A fitted model's guesses for possibly hypothetical materials (not first-principles results):

ML-r²SCAN run on Ca3(PO4)2 (space group P21/c) finished: ion-clamped dielectric constant (r²SCAN) = 2.71
ML-r²SCAN and PBEsol run on orthorhombic KGd2CuS4 (space group Cmcm) finished: optical dielectric constant = 6.99
ML-r²SCAN run on PbSO3 (space group P21/m) finished: optical dielectric constant = 4.18
ML-r²SCAN run on orthorhombic Sr2CuUS5 (space group Cmc21) finished: ion-clamped dielectric constant (r²SCAN) = 7.21